Surrogate-model predictions

ML-r²SCAN+rVV10 run on AuZn (100) (Pm-3m) with an YbHg (100) (Pm-3m) overlayer finished: work of separation = 3 J/m²
ML-r²SCAN+rVV10 run on C2/c Pd5B2(100) on Fd-3m MgAl2O4(111) (remark: this method failed a lab check: work of separation) finished: work of separation = 2.3 J/m²
ML-r²SCAN+rVV10 run on Pnnm InS(100) on P4/nmm AgLaOS(102) finished: work of separation = 0.8 J/m²
ML-r²SCAN+rVV10 run on OsAs2 (010) (Pnnm) with a Tm (10-10) (P6_3/mmc) overlayer (remark: this method failed a lab check: work of separation) finished: work of separation = 3.5 J/m²